# Learned estimates of DFT results

Calculations on Hf$_{3}$Sn$_{2}$ [Pm-3] with ML-r2SCAN yield an intrinsic resistivity at 300 K of 60 μΩ-cm. With ML-PBEsol, we obtain for FeRh$_{4}$PdGa$_{2}$ [P4/mmm] an intrinsic resistivity at 300 K of 14.7 μΩ-cm. With ML-r2SCAN, we obtain for Zr11H2S3N7 [P1] an intrinsic resistivity at 300 K of 67 μΩ-cm. With ML-r2SCAN, we obtain for VOs$_{3}$CoCr$_{7}$ [P6$_{3}$mc] an intrinsic resistivity at 300 K of 68 μΩ-cm. With ML-r2SCAN, we obtain for La$_{4}$Mg$_{3}$GaFe$_{12}$Pt [P-62m] an intrinsic resistivity at 300 K of 94 μΩ-cm. Calculations on La4Y2Ga6CoSi4 [I4/mmm] with ML-r2SCAN yield an intrinsic resistivity at 300 K of 83 μΩ-cm. Calculations on ZrPtGa [P-62m] with ML-PBEsol + SOC yield an intrinsic resistivity at 300 K of 70 μΩ-cm. Calculations on Zr$_{6}$Al$_{7}$ [R-3m] with ML-r2SCAN yield an intrinsic resistivity at 300 K of 42.7 μΩ-cm. Calculations on Ti3Mn2TcB12 [P-3m1] with ML-PBEsol yield an intrinsic resistivity at 300 K of 21.7 μΩ-cm. Calculations on Fe$_{2}$CrGe [F-43m] with ML-r2SCAN yield an intrinsic resistivity at 300 K of 40.0 μΩ-cm. With ML-r2SCAN, we obtain for Sc3ZrH4S2 [P3m1] an intrinsic resistivity at 300 K of 33.1 μΩ-cm. Calculations on CaLuHf$_{2}$N$_{4}$ [Immm] with ML-r2SCAN yield an intrinsic resistivity at 300 K of 17.8 μΩ-cm. With ML-r2SCAN, we obtain for Zr$_{2}$CuRu$_{3}$Rh$_{5}$ [Immm] an intrinsic resistivity at 300 K of 34.1 μΩ-cm. With ML-r2SCAN, we obtain for Sc$_{2}$PdGa$_{3}$Ni$_{9}$Si [Pmmm] an intrinsic resistivity at 300 K of 26.3 μΩ-cm. Calculations on Y$_{3}$Ge$_{2}$Se [Immm] with ML-r2SCAN yield an intrinsic resistivity at 300 K of 32.0 μΩ-cm. Calculations on SrPd$_{2}$Cs$_{2}$ [I4/mmm] with ML-r2SCAN yield an intrinsic resistivity at 300 K of 36.9 μΩ-cm.